Machine-learning estimates, not calculations

ML-estimated HSE06 predicts that silicon in place of one calcium atom beside substitutional barium on the calcium sublattice in fluorite CaF2 (remark: shallow levels aren't counted) has a +2/0 thermodynamic level (from VBM) of 6.5 eV.

surrogate HSE06 gives the Li_i defect with the Li interstitial as its nearest neighbour in low quartz (SiO2) (remark: shallow levels aren't counted) a position of the +2/0 level above the VBM of 4.97 eV.

ML-HSE06 predicts that Si on B's site next to interstitial Fe in cubic BN has a binding energy with the Fermi level at mid-gap of -0.81 eV.

ML-r2SCAN gives the P interstitial, q = +3 in GeO2 (P3121) (α-quartz) a migration energy of 1.61 eV.

ML-predicted HSE06 predicts that an aluminum vacancy beside a carbon atom occupying an oxygen site in alpha-Al2O3 (R-3c) has a binding energy of the +1 complex of 6.03 eV.

ML-estimated HSE06 predicts that the 1NN complex of C substituting for As with substitutional Mg on the Ga site in zinc-blende GaAs has a binding energy (attraction positive) for C_As(-1) + Mg_Ga(-1) → C_As–Mg_Ga(-2) of -0.15 eV.

ML-estimated r2SCAN gives Te_O bound to a nearest-neighbour O vacancy with charge -2 in HfO2 (polar orthorhombic) a diffusion barrier of 3.47 eV.

ML-predicted HSE06 gives the nearest-neighbour configuration of a single Mo atom replacing Si and one C atom in an interstitial position in sinoite (Si2N2O) an association energy for Mo_Si(-1) + C_i(-2) → Mo_Si–C_i(-3) of -0.23 eV.

surrogate HSE06 predicts that a N atom occupying an O site paired with a Cl atom at an interstitial site in anatase (TiO2) has a Fermi-level-dependent binding energy at the conduction band's bottom of 0.11 eV.

surrogate HSE06 gives the nearest-neighbour configuration of the Li_Zr substitutional defect and the F interstitial in HfZrO4 (Pc) (an ordered alloy) a binding energy with pair and constituents neutral of 1.76 eV.

ML-predicted r2SCAN predicts that diffusing Ru interstitials, q = +2 in InGaAs2 (P-4m2) (ordered zinc-blende) has a diffusion barrier of 0.98 eV.

estimated HSE06 predicts that La on In's site next to Mg on In's site in cubic In2O3 has a binding energy associated with La_In(0) + Mg_In(-1) → La_In–Mg_In(-1) of 0.09 eV.

ML-estimated HSE06 predicts that the Be_Si-Cu_i complex in 4H-SiC has a binding energy at E_F = mid-gap of 2.29 eV.

ML-predicted r2SCAN predicts that Nb migration by the vacancy mechanism in MgO (Fm-3m) (rock-salt, on Mg's site, paired with a vacancy of Mg, charge -1) has a migration enthalpy of 3.19 eV.

surrogate HSE06 predicts that the C_i defect directly beside the Cl-on-O substitution in monoclinic ZrO2 has a binding energy (positive if they attract) (Cl_O(+1) + C_i(+1) → Cl_O–C_i(+2)) of -0.06 eV.

ML-HSE06 predicts that an extra H atom between lattice sites and an extra Li atom between lattice sites on neighbouring sites in silicon (remark: shallow levels aren't counted) has a transition level above valence band (+2/0) of 0.09 eV.